Machine-learning estimates, not calculations

## wurtzite BeO, defect pair of Zn replacing Be and Sr replacing Be
surrogate DFT-HSE06 results
Eb for Sr_Be^{-2} + Zn_Be^{-2} → (Sr_Be-Zn_Be)^{-4} (positive if bound): -0.24 eV

## cubic GaAs, defect pair of Cl in an interstitial position and the As vacancy
surrogate DFT-HSE06 results
Eb for V_As^{+1} + Cl_i^{+1} → (V_As-Cl_i)^{+2} (positive if bound): 1.59 eV

## sinoite (Si2N2O), defect pair of Co in an interstitial position and P replacing Si
estimated DFT-HSE06 results
Eb for neutral defects (positive if bound): 3.06 eV

## ordered Hf0.5Zr0.5O2 (Pc), defect pair of Y replacing Zr and Be replacing Zr, ordered alloy
surrogate DFT-HSE06 results
Eb for neutral defects (positive if bound): 1.4 eV